Surrogate-model predictions

estimated r2SCAN+rVV10 predicts that a TaN (11-20) [P-62m]/ScAuSn (100) [F-43m] stack (remark: this method failed a lab check: work of separation) has a work of interfacial separation of 1.96 J m⁻².
estimated r2SCAN+rVV10 predicts that an AlB2 (0001) [P6/mmm]/PrH2 (110) [Fm-3m] stack has a work of interfacial separation of 2.06 J m⁻².
estimated r2SCAN+rVV10 predicts that Ce(001) on Ta-ended TaB2(0001) (aluminium diboride structure) (remark: this method has passed no lab check, and failed one on pairs that react) has a work of separation (WoS) of 3.52 J m⁻².
estimated r2SCAN+rVV10 gives a ScS (100) [Fm-3m]/Ba2OTe (001) [P4/nmm] stack (remark: this method failed a lab check: work of separation) a work of interfacial separation of 0.41 J m⁻².
estimated r2SCAN+rVV10 gives a HoTl (110) [Pm-3m]/ZnGeN2 (010) [Pna21] stack (remark: this method failed a lab check: work of separation) a work of interfacial separation of 2.25 J m⁻².
estimated r2SCAN+rVV10 gives a Ca (111) [Fm-3m]/V3Sn (100) [Pm-3n] stack a work of interfacial separation of 2.1 J m⁻².
estimated r2SCAN+rVV10 predicts that a LiBr (100) [Fm-3m]/GeSe (100) [Pnma] stack has a work of interfacial separation of 0.27 J m⁻².
estimated r2SCAN+rVV10 gives an Ac (100) [Fm-3m]/YP (100) [Fm-3m] stack a work of interfacial separation of 1.47 J m⁻².
estimated r2SCAN+rVV10 predicts that Pmmn Ag3Sn(100) on P4/mmm TiAlN2(001) [rock salt (100)] has a work of interfacial separation of 1.65 J m⁻².
estimated r2SCAN+rVV10 gives a W2C (101) [Pbcn]/Ni5Ge3 (100) [C2] stack a work of interfacial separation of 4.69 J m⁻².
estimated r2SCAN+rVV10 gives P213 RhSi(110) on P42/mnm IrO2(100) a work of interfacial separation of 3.13 J m⁻².
estimated r2SCAN+rVV10 predicts that Na(110) on YSi(010) (CrB structure) (remark: this method has passed no lab check, and failed one on pairs that react) has a work of separation (WoS) of 0.68 J m⁻².
estimated r2SCAN+rVV10 predicts that a CaPdF6 (01-12) [R-3]/SrZnO2 (001) [Pnma] stack has a work of interfacial separation of 1.34 J m⁻².
estimated r2SCAN+rVV10 predicts that a TaRu (110) [P4/mmm]/Pd7Se4 (010) [P21212] stack has a work of interfacial separation of 3.45 J m⁻².
estimated r2SCAN+rVV10 predicts that a Ho (10-10) [P63/mmc]/ScGe2 (010) [Cmcm] stack has a work of interfacial separation of 3.19 J m⁻².
estimated r2SCAN+rVV10 predicts that P-31c Ti3O(0001) on Fm-3m HgF2(111) (remark: this method failed a lab check: work of separation) has a work of interfacial separation of 6.41 J m⁻².
estimated r2SCAN+rVV10 gives an YbIn (100) [Pm-3m]/HoRh (110) [Pm-3m] stack a work of interfacial separation of 2.36 J m⁻².
estimated r2SCAN+rVV10 gives a ScS (100) [Fm-3m]/LaNi2 (100) [Fd-3m] stack a work of interfacial separation of 1.78 J m⁻².
estimated r2SCAN+rVV10 predicts that a PtCoO2 (01-12) [R-3m]/NbSe2 (0001) [P63/mmc] stack has a work of interfacial separation of 0.97 J m⁻².
estimated r2SCAN+rVV10 predicts that a Mo3Al2C (110) [P4132]/LiZnP (110) [F-43m] stack (remark: this method failed a lab check: work of separation) has a work of interfacial separation of 1.98 J m⁻².
estimated r2SCAN+rVV10 gives a LaPt2 (110) [Fd-3m]/CsS (011) [Immm] stack (remark: this method failed a lab check: work of separation) a work of interfacial separation of 0.89 J m⁻².
estimated r2SCAN+rVV10 predicts that an AgMg (110) coating on ThO2 (111) (fluorite type) (remark: this method failed a lab check: a work of adhesion's change between two substrates) has a work of separation (WoS) of 0.84 J m⁻².
estimated r2SCAN+rVV10 predicts that Fm-3m Au(100) on F-43m BeSe(110) (remark: this method failed a lab check: work of separation) has a work of interfacial separation of 0.78 J m⁻².
estimated r2SCAN+rVV10 gives a W2C (101) [Pbcn]/TaB (001) [Cmcm] stack a work of interfacial separation of 5.31 J m⁻².